Estimates for ideal, clean interfaces

fcc Cu(100)/tetragonal Nd2O2Te(103) interface | ML-predicted r2SCAN+rVV10 (remark: this method failed a lab check: work of separation) | work of separation (WoS): 1.27 J/m2
CuPd(110) deposited on Sr-terminated SrHfO3(101) | ML-predicted r2SCAN+rVV10 (remark: this method failed a lab check: a work of adhesion's change between two substrates) | interfacial cleavage energy: 1.43 J/m2
Mg(0001) deposited on YAlO3(010) | ML-predicted r2SCAN+rVV10 (remark: this method failed a lab check: a work of adhesion's change between two substrates) | interfacial cleavage energy: 1.99 J/m2
Pm-3m ScPt(110) on I4/mmm Ca2ZnN2(110) | ML-predicted r2SCAN+rVV10 (remark: this method failed a lab check: work of separation) | work of separation (WoS): 2.13 J/m2
rhombohedral CuInO2(01-12)/tetragonal InGaAs2(100) [zincblende (110)] interface | ML-predicted r2SCAN+rVV10 | work of separation (WoS): 1.2 J/m2
rhombohedral Bi(01-15)/hexagonal PtSb(10-11) interface | ML-predicted r2SCAN+rVV10 | work of separation (WoS): 1.25 J/m2
Pnnm CuSe2(010) on Pnma Nb2C(100) | ML-predicted r2SCAN+rVV10 | work of separation (WoS): 3.72 J/m2
hexagonal Co(10-11)/hexagonal TiB2(10-11) interface | ML-predicted r2SCAN+rVV10 | work of separation (WoS): 4.22 J/m2
I4/mcm CuAl2(110) on Fm-3m Th(111) | ML-predicted r2SCAN+rVV10 | work of separation (WoS): 2.71 J/m2
rhombohedral InF3(01-12)/orthorhombic Bi2SiO5(100) interface | ML-predicted r2SCAN+rVV10 | work of separation (WoS): 1.58 J/m2
P63/mmc Zr(10-10) on P213 CoSi(110) | ML-predicted r2SCAN+rVV10 | work of separation (WoS): 3.91 J/m2
tetragonal Ti5Se4(110)/cubic MgPd(100) interface | ML-predicted r2SCAN+rVV10 | work of separation (WoS): 1.66 J/m2